Estimated by a model fitted to DFT

Formula; Theory; Remark; Result
Cmcm TaB(010)/Pnma Ca2Ge(100) interface; ML-r2SCAN+rVV10; this method failed a lab check: work of separation; work of separation per unit area 1.7 J/m^2
Cmcm Zr3AlN(001) on Pa-3 PdAs2(100); ML-r2SCAN+rVV10; -; work of separation per unit area 2.95 J/m^2
Pm-3m SrMg(111)/Pmmn Ag3Sn(100) interface; ML-r2SCAN+rVV10; -; work of separation per unit area 1.62 J/m^2
I41/amd WB(001)/P63/mmc Hf(0001) interface; ML-r2SCAN+rVV10; -; work of separation per unit area 5.19 J/m^2
Fm-3m Pd(100)/P63/mmc Os(10-11) interface; ML-r2SCAN+rVV10; -; work of separation per unit area 5.07 J/m^2
I41/amd YSi2(001)/P63/mmc WS2(0001) interface; ML-r2SCAN+rVV10; this method failed a lab check: work of separation; work of separation per unit area 0.34 J/m^2
F-43m ZnTe(100) on Fd-3m ZnRh2O4(100); ML-r2SCAN+rVV10; -; work of separation per unit area 1.76 J/m^2
Ru(0001)/Sc-ended ScB2(0001) interface; ML-r2SCAN+rVV10; this method has passed no lab check, and failed one on pairs that react; interface separation energy 4.57 J/m^2
Cmcm CaTi2O4(010)/Fmmm Cs2P3(001) interface; ML-r2SCAN+rVV10; this method failed a lab check: work of separation; work of separation per unit area 0.34 J/m^2
P63/mmc WB2(0001)/I4/mmm OsAl2(110) interface; ML-r2SCAN+rVV10; this method failed a lab check: work of separation; work of separation per unit area 4.96 J/m^2
R-3m Bi3Se4(0001)/Pm-3m TlCl(100) interface; ML-r2SCAN+rVV10; this method failed a lab check: work of separation; work of separation per unit area 0.2 J/m^2
C2/m MnPS3(001)/P42/nmc HgI2(001) interface; ML-r2SCAN+rVV10; -; work of separation per unit area 0.19 J/m^2
P63/mcm Ti5Si3(0001) on Fm-3m PbSe(111); ML-r2SCAN+rVV10; this method failed a lab check: work of separation; work of separation per unit area 2.32 J/m^2
Ag(111) on GeO2(110) (rutile structure); ML-r2SCAN+rVV10; this method failed a lab check: a work of adhesion's change between two substrates; interface separation energy 0.86 J/m^2
P42/mnm CoGa3(100)/P63/mmc Zr(10-10) interface; ML-r2SCAN+rVV10; -; work of separation per unit area 3.48 J/m^2
P63mc ZnO(11-20)/R-3m NaN3(01-12) interface; ML-r2SCAN+rVV10; -; work of separation per unit area 0.59 J/m^2
P21/m Bi2In4S9(100)/P-4m2 AlInP2(112) [zincblende (110)] interface; ML-r2SCAN+rVV10; -; work of separation per unit area 0.62 J/m^2
P-3m1 NiTe2(0001)/I4/mmm VNi3(001) interface; ML-r2SCAN+rVV10; -; work of separation per unit area 2.55 J/m^2
Pm-3m LaPb3(100)/C2/c BiVO4(010) interface; ML-r2SCAN+rVV10; this method failed a lab check: work of separation; work of separation per unit area 1.55 J/m^2
NiAl(110)/Ti2N(101) interface; ML-r2SCAN+rVV10; this method has passed no lab check, and failed one on pairs that react; interface separation energy 2.76 J/m^2
Fm-3m NbC(100)/I4/mmm Pt2Si(112) interface; ML-r2SCAN+rVV10; -; work of separation per unit area 2.01 J/m^2
Pm-3m Pd3Sn(111) on P21/c MoO2(100); ML-r2SCAN+rVV10; -; work of separation per unit area 1.41 J/m^2
R-3m PdCoO2(01-12)/Pbam Ru5Si3(110) interface; ML-r2SCAN+rVV10; -; work of separation per unit area 2.61 J/m^2
I4/mmm Hf3Te2(001) on Cmcm MgTi2O5(110); ML-r2SCAN+rVV10; this method failed a lab check: work of separation; work of separation per unit area 0.36 J/m^2
Pbcn MgNb2O6(100)/Fd-3m MgAl2O4(111) interface; ML-r2SCAN+rVV10; -; work of separation per unit area 3.44 J/m^2
Pnma BaI2(100) on Fm-3m MgS(100); ML-r2SCAN+rVV10; -; work of separation per unit area 0.24 J/m^2
I4/m Ba2CaWO6(110) on Pbam PbZrO3(001); ML-r2SCAN+rVV10; -; work of separation per unit area 2.7 J/m^2
Pm-3m RuAl(100)/P41212 Ti5Si4(001) interface; ML-r2SCAN+rVV10; -; work of separation per unit area 6.33 J/m^2
Pm-3m Pd3Sn(100)/Fm-3m BaS(100) interface; ML-r2SCAN+rVV10; this method failed a lab check: work of separation; work of separation per unit area 1.37 J/m^2
Pm-3m YPd3(111)/Pm-3m Ti3InN(100) interface; ML-r2SCAN+rVV10; -; work of separation per unit area 2.93 J/m^2
I4/m Hf5Te4(100)/P6/mmm LaCu2(10-10) interface; ML-r2SCAN+rVV10; -; work of separation per unit area 1.23 J/m^2
P-6m2 MoP(10-11) on Pm-3m MgPd(110); ML-r2SCAN+rVV10; -; work of separation per unit area 2.86 J/m^2